Surrogate-model predictions

1. HfO2 [Pca21], Y-on-Hf substitution paired with W substituting for Hf at nearest-neighbour distance: ML-HSE06 reaction energy gain for W_Hf(+1) + Y_Hf(-1) → W_Hf–Y_Hf(0) 0.3 eV
2. θ-Al2O3, interstitial F next to interstitial O: ML-estimated HSE06 (remark: shallow levels aren't counted) +1/0 ionization level above the VBM 1.17 eV
3. α-quartz SiO2, substitutional Al on the Si site in the first coordination shell of the Na-on-Si substitution: ML-estimated HSE06 (remark: shallow levels aren't counted) location of ε(0/-1) above the valence band edge 2.24 eV